{"compound": "Sb(0001)–LiYF4(101) interface", "method": "ML-r2SCAN+rVV10", "remark": "this method failed a lab check", "work of separation [J/m²]": 0.19}
{"compound": "ScCoNiSn", "space_group": "F-43m", "system": "(110)-oriented surface", "method": "ML-r²SCAN", "adsorption energy of H by r2SCAN [eV]": -1.02}
{"compound": "Zr2Pd on a GaN(000-1) substrate", "method": "ML-r2SCAN with HSE06 band edges", "remark": "this method failed a lab check", "electron barrier [eV]": 0.42}
{"compound": "Si2Zr3", "space_group": "Cmcm", "system": "(010)-oriented surface", "method": "ML-r²SCAN", "adsorption energy of NH3 by r2SCAN [eV]": -1.26}
{"compound": "GaSc4Pt3", "space_group": "I4/mmm", "system": "(112)-oriented surface", "method": "ML-r²SCAN", "surface energy [J/m2]": 1.41}
{"compound": "Se61Ge21In14As4 glass", "method": "ML-r2SCAN with HSE06's shift", "remark": "a learned potential made the glass; this method failed a lab check", "estimated Tauc gap [eV]": 1.46}
{"compound": "crystalline Ru3Tc/a-HfO2, interfacial oxygen 4.5 nm⁻²", "method": "ML-r²SCAN", "remark": "a learned potential made the glass", "unrelaxed work of separation [J/m²]": 2.00}
{"compound": "KSe3", "space_group": "P-42_1m", "system": "N atom occupying a Se lattice site", "method": "ML-HSE", "remark": "further charges may be stable", "transition level above valence band (0/-1) [eV]": 1.20}